Machine-learning estimates, not calculations

ML-HSE06 predicts that a Mn_Hf substitution next to a F interstitial in monoclinic HfO2 has a binding energy of the 0 complex of 0.79 eV.